Surrogate-model predictions

compound & symmetry & system & theory & result \\
\hline
hexagonal gallium(III) nitride & - & In$_{\mathrm{Ga}}$-K$_{\mathrm{Ga}}$ complex & estimated HSE & E$_{bind}$ (positive means attraction) for neutral pair from neutral constituents 0.07 eV \\
rhombohedral LAO & - & As$_{\mathrm{O}}$-Si$_{\mathrm{La}}$ complex & ML-estimated HSE & E$_{bind}$ (positive means attraction) for Fermi energy at the valence band edge 1.15 eV \\
ferroelectric orthorhombic hafnia & - & B$_{\mathrm{Hf}}$-Si$_{\mathrm{Hf}}$ complex & ML-HSE & E$_{bind}$ (positive means attraction) for B$_{\mathrm{Hf}}^{+1}$ + Si$_{\mathrm{Hf}}^{+1}$ ⇌ (B$_{\mathrm{Hf}}$-Si$_{\mathrm{Hf}}$)$^{+2}$ 1.03 eV \\
diamond-cubic Ge & Fd-3m & Mn on Ge's site next to N on Ge's site & surrogate HSE & E$_{bind}$ (positive means attraction) for neutral pair from neutral constituents 1.41 eV \\
rutile GeO2 & P42/mnm & Sc on Ge's site next to interstitial H & surrogate HSE & E$_{bind}$ (positive means attraction) for Sc$_{\mathrm{Ge}}^{-1}$ + H$_{\mathrm{i}}^{+1}$ ⇌ (Sc$_{\mathrm{Ge}}$-H$_{\mathrm{i}}$)$^{0}$ 0.74 eV \\
corundum (aluminum oxide) & - & F$_{\mathrm{O}}$-Li$_{\mathrm{Al}}$ complex & ML-HSE & E$_{bind}$ (positive means attraction) for Fermi energy at mid-gap 1.51 eV \\
bixbyite In2O3 & Ia-3 & Cu on In's site next to W on In's site & ML-estimated HSE & E$_{bind}$ (positive means attraction) for Cu$_{\mathrm{In}}^{0}$ + W$_{\mathrm{In}}^{+3}$ ⇌ (Cu$_{\mathrm{In}}$-W$_{\mathrm{In}}$)$^{+3}$ 0.46 eV \\
baddeleyite (zirconium dioxide) & - & V$_{\mathrm{O}}$-Cu$_{\mathrm{i}}$ complex & ML-predicted HSE & E$_{bind}$ (positive means attraction) for V$_{\mathrm{O}}^{-1}$ + Cu$_{\mathrm{i}}^{-1}$ ⇌ (V$_{\mathrm{O}}$-Cu$_{\mathrm{i}}$)$^{-2}$ 1.23 eV \\
zinc-blende cadmium telluride & F$\bar{4}$3m & As$_{\mathrm{Te}}$-Se$_{\mathrm{Te}}$ complex & surrogate HSE & E$_{bind}$ (positive means attraction) for As$_{\mathrm{Te}}^{-1}$ + Se$_{\mathrm{Te}}^{0}$ ⇌ (As$_{\mathrm{Te}}$-Se$_{\mathrm{Te}}$)$^{-1}$ 0.07 eV \\
4H-SiC & P63mc & Cd on C's site next to interstitial H & ML-HSE & E$_{bind}$ (positive means attraction) for Cd$_{\mathrm{C}}^{-1}$ + H$_{\mathrm{i}}^{+1}$ ⇌ (Cd$_{\mathrm{C}}$-H$_{\mathrm{i}}$)$^{0}$ 1.94 eV \\
silicon-I & - & Li$_{\mathrm{i}}$-Li$_{\mathrm{i}}$ complex & ML-estimated HSE & E$_{bind}$ (positive means attraction) for neutral pair from neutral constituents -0.03 eV \\
zinc-blende GaAs & F-43m & Si on As's site next to Te on As's site & ML-predicted HSE & E$_{bind}$ (positive means attraction) for neutral pair from neutral constituents 1.63 eV \\
zinc-blende InP & F-43m & Nb on In's site next to Y on In's site & ML-predicted HSE & E$_{bind}$ (positive means attraction) for Nb$_{\mathrm{In}}^{+2}$ + Y$_{\mathrm{In}}^{0}$ ⇌ (Nb$_{\mathrm{In}}$-Y$_{\mathrm{In}}$)$^{+2}$ 0.04 eV \\
β-silicon nitride & P6$_{3}$/m & La$_{\mathrm{Si}}$-Li$_{\mathrm{i}}$ complex & ML-predicted HSE & E$_{bind}$ (positive means attraction) for neutral pair from neutral constituents 5.02 eV \\
zinc-blende Si$_{0.5}$Ge$_{0.5}$ & - & As$_{\mathrm{Ge}}$-F$_{\mathrm{i}}$ complex, chemically ordered alloy & ML-predicted HSE & E$_{bind}$ (positive means attraction) for Fermi energy at mid-gap 0.47 eV \\
ordered Hf$_{0.5}$Zr$_{0.5}$O$_{2}$ & Pc & Si$_{\mathrm{Hf}}$-F$_{\mathrm{i}}$ complex, chemically ordered alloy & ML-estimated HSE & E$_{bind}$ (positive means attraction) for Si$_{\mathrm{Hf}}^{+1}$ + F$_{\mathrm{i}}^{0}$ ⇌ (Si$_{\mathrm{Hf}}$-F$_{\mathrm{i}}$)$^{+1}$ 0.66 eV \\